# ML estimates (not simulated directly)

Compound & Space group & Case & Functional & Remark & Result \\
\hline
monolayer WSSe (S side down) on a TaN (110) electrode & - & - & ML-r2SCAN+rVV10 & - & ideal work of separation (unrelaxed) 1.47 J/m^2 \\
RbNaGeS$_{3}$ & C2/m & (010)-oriented surface & ML-r2SCAN+rVV10 & - & VBM depth below vacuum 5.09 eV \\
InAlAs$_{2}$ (001) with a Ni$_{2}$In overlayer & - & - & ML-r2SCAN with HSE06 band edges & this method failed a lab check & electron injection barrier 0.58 eV \\
CdS (000-1) with a NbSi$_{2}$ overlayer & - & - & ML-r2SCAN & - & interfacial energy 1.27 J/m^2 \\
cubic GeTe (100) grown on BaZnO$_{2}$ (01-12) & - & - & ML-r2SCAN+rVV10 with HSE06 band edges & - & valence band offset E$_{v}$(GeTe) − E$_{v}$(BaZnO$_{2}$) 2.88 eV \\
interface of SrSn$_{x}$Ti$_{1-x}$O$_{3}$ (x = 0.25) with KTaO$_{3}$ grown on K$_{0.5}$Ag$_{0.5}$NbO$_{3}$(001) & - & - & an ML model of a dielectric-dependent hybrid + spin-orbit coupling & this method failed a lab check & conduction band offset E$_{c}$(KTaO$_{3}$) − E$_{c}$(SrSn$_{0.25}$Ti$_{0.75}$O$_{3}$) -0.12 eV \\
glassy TaZrO$_{x}$ (Ta:Zr = 80:20) & - & - & ML-r2SCAN+rVV10 & a learned potential made the glass & mass density 7.23 g/cm3 \\
Na$_{5}$Co$_{5}$Te$_{4}$S$_{6}$O$_{40}$ & P-1 & - & ML-r2SCAN+U & - & electron effective mass m* 9.0 m_0 \\
NaAs(CF$_{3}$)$_{2}$ & R-3 & - & ML-r2SCAN+U & - & effective mass of a hole (m*$_{h}$) 8.8 m_0 \\
amorphous W58Mo31B11 & - & - & ML-r2SCAN & a learned potential made the glass; the modulus is about 15% above a fully relaxed glass's & modulus of elasticity in tension 224 GPa \\
Al0.375Ga0.625As0.4375P0.5625/GaAs on GaAs(001) & - & - & ML-HSE06 + spin-orbit coupling & this method failed a lab check & valence band offset E$_{v}$(Al$_{0.375}$Ga$_{0.625}$As$_{0.4375}$P$_{0.5625}$) − E$_{v}$(GaAs) -0.39 eV \\
glassy Si-Y-Sr-O-N (cation ratio Si:Y:Sr = 89:7:4, N/(N+O) = 0.14) & - & - & an ML model of a learned potential & - & mass density 2.63 g/cm3 \\
AlAs0.875Sb0.125/In0.0625Al0.9375As on GaAs(001) & - & - & ML-HSE06 + spin-orbit coupling & this method failed a lab check & valence band offset E$_{v}$(AlAs$_{0.875}$Sb$_{0.125}$) − E$_{v}$(In$_{0.0625}$Al$_{0.9375}$As) 0.23 eV \\
InAlAs$_{2}$ (001) with a HfSi$_{2}$ overlayer & - & - & ML-r2SCAN & - & interfacial energy 0.15 J/m^2 \\
glassy TiSiMgO$_{x}$ (Ti:Si:Mg = 54:31:15) & - & - & ML-r2SCAN & a learned potential made the glass & predicted band gap including tail states 2.97 eV \\
glassy As–Sb–S (37 at.% As, 45 at.% Sb and 18 at.% S) & - & - & ML-r2SCAN with HSE06's shift & a learned potential made the glass; this method failed a lab check & predicted optical band gap E$_{g}$ from the Tauc plot 0.39 eV \\
BP (001) with a ScRh overlayer & - & - & ML-r2SCAN with HSE06 band edges & this method failed a lab check & electron injection barrier 0.87 eV \\
monolayer GaS on TaSe2 & - & - & ML-r2SCAN+rVV10 & - & ideal work of separation (unrelaxed) 0.25 J/m^2 \\
NaGeCl3 & P21/c & - & ML-r2SCAN+rVV10 & - & effective mass of a hole (m*$_{h}$) 2.39 m_0 \\
ZnPdF$_{6}$ (01-12) grown on PbS (100), coincidence cell 4 & - & - & ML-r2SCAN+rVV10 with HSE06 band edges & - & valence band offset E$_{v}$(ZnPdF$_{6}$) − E$_{v}$(PbS) -3.41 eV \\
PbAs$_{2}$O$_{6}$ & P6$_{3}$/mcm & (0001)-oriented surface & an ML model of the study of adsorption in HSE06 (starting from r2SCAN's structures) & - & DFT-HSE06 adsorption energy of atomic hydrogen 1.18 eV \\
glassy Ge–Sb–Te (36 at.% Ge, 31 at.% Sb and 33 at.% Te) & - & - & ML-r2SCAN with HSE06's shift & a learned potential made the glass; this method failed a lab check & predicted optical band gap E$_{g}$ from the Tauc plot 0.28 eV \\
Sn$_{2}$Ag$_{2}$Se$_{5}$ & P-3m1 & - & ML-r2SCAN+rVV10 & without LO-TO splitting & highest-frequency Γ mode without LO–TO splitting 215 cm-1 \\
HgSn3 & Pm-3m & (110) surface & ML-r2SCAN & - & surface energy σ 0.34 J/m^2 \\
Sc$_{2}$Pt$_{3}$Si$_{5}$ & Cmc2$_{1}$ & (100)-oriented surface & ML-r2SCAN & - & vacuum work function 4.42 eV \\
CdSnF$_{6}$ & R-3 & Nb$_{\mathrm{Sn}}$, Δμ at the growth limit of lowest defect ΔH$_{f}$ & ML-r2SCAN with HSE06 band edges & further charges may be stable & formation energy ΔE$_{f}$ with the Fermi level at the center of the bandgap -0.93 eV \\
Ba$_{2}$PbO$_{4}$ (001) grown on BaS (100) & - & - & ML-r2SCAN+rVV10 with HSE06 band edges & - & valence band offset E$_{v}$(Ba$_{2}$PbO$_{4}$) − E$_{v}$(BaS) -0.93 eV \\
glassy Zr–P (19 at.% Zr and 81 at.% P, ρ = 2.651 g/cm³) & - & - & ML-r2SCAN+rVV10 & a learned potential made the glass & formation energy E$_{f}$ -0.31 eV per atom \\
TiTeO$_{5}$ & Cmcm & - & ML-r2SCAN+U & - & heat of formation -1.99 eV per atom \\
Fr$_{22}$K$_{4}$Ga$_{7}$F$_{47}$ & C2/c & - & ML-r2SCAN & - & heat of formation -2.99 eV per atom \\
KNbO3/BiSc0.75In0.25O3 on CaZrO3(001) & - & - & an ML model of a dielectric-dependent hybrid + spin-orbit coupling & this method failed a lab check & valence band offset E$_{v}$(KNbO$_{3}$) − E$_{v}$(BiSc$_{0.75}$In$_{0.25}$O$_{3}$) -0.66 eV \\
BaAuIr$_{3}$ & I4mm & pair of Au_Ir and Ir_Au antisite defects, charge: 0 & ML-r2SCAN & - & defect formation energy E$_{form}$ of a closely spaced antisite pair 0.01 eV \\